Estimated by a model fitted to DFT

| crystal | method | remark | work of separation [J/m²] |
|---|---|---|---|
| trigonal BaMg2P2(10-11) with a body-centered cubic Mo(100) overlayer | ML-r²SCAN+rVV10 | this method failed a lab check: work of separation | 1.65 |
| hexagonal WC(10-11) with a tetragonal ZrH2(101) overlayer | ML-r²SCAN+rVV10 | - | 3.31 |
| Al3Sc(111) on S-ended Ti2SC(0001) (211 MAX structure) | ML-r²SCAN+rVV10 | this method has passed no lab check, and failed one on pairs that react | 1.94 |
| Fm-3m Cu(111) on P6/mmm MgB2(0001) | ML-r²SCAN+rVV10 | - | 3.98 |
| CrSi2-type TaGe2(10-10) with a tetragonal TaAs(001) overlayer | ML-r²SCAN+rVV10 | - | 4.3 |
| Na(110) on MgAl2O4(001) | ML-r²SCAN+rVV10 | this method failed a lab check: a work of adhesion's change between two substrates | 0.41 |
| orthorhombic BaBr2(100) with an A15 W(100) overlayer | ML-r²SCAN+rVV10 | this method failed a lab check: work of separation | 0.91 |
| hexagonal MgTe(10-10) with an α-Tl(10-10) overlayer | ML-r²SCAN+rVV10 | this method failed a lab check: work of separation | 0.44 |
| rhombohedral BaTiF6(11-20) with a cubic Rb2TeCl6(111) overlayer | ML-r²SCAN+rVV10 | - | 0.3 |
| orthorhombic Nb2C(100) with a hexagonal Mn5Ge3(10-10) overlayer | ML-r²SCAN+rVV10 | - | 3.12 |
| cubic ScNiSb(110) with a hexagonal MoP(10-10) overlayer | ML-r²SCAN+rVV10 | this method failed a lab check: work of separation | 2.18 |
| cubic ZrMo2(100) with a cubic MgAu(100) overlayer | ML-r²SCAN+rVV10 | - | 3.2 |